Approximate values from a learned model for possibly hypothetical materials (not calculations).

crystal & method & remark & threshold shift [V] \\
\hline
SiO2/HfO2 (amorphous, oxide dipole layer with Nb/Ge = 50/50) & ML-r2SCAN meta-GGA & a learned potential made the glass; this method failed a lab check; the HfO2 is largely crystalline & -0.146 \\
SiO2/HfO2 (amorphous, oxide dipole layer with Ga/Nb = 50/50) & ML-r2SCAN meta-GGA & a learned potential made the glass; this method failed a lab check; the HfO2 is largely crystalline & 0.001 \\
SiO2/HfO2 (amorphous, oxide dipole layer with Ag/Lu = 75/25) & ML-r2SCAN meta-GGA & a learned potential made the glass; this method failed a lab check; the HfO2 is largely crystalline & -0.870 \\
SiO2/HfO2 (amorphous, oxide dipole layer with La/Nb = 75/25) & ML-r2SCAN meta-GGA & a learned potential made the glass; this method failed a lab check; the HfO2 is largely crystalline & -0.504 \\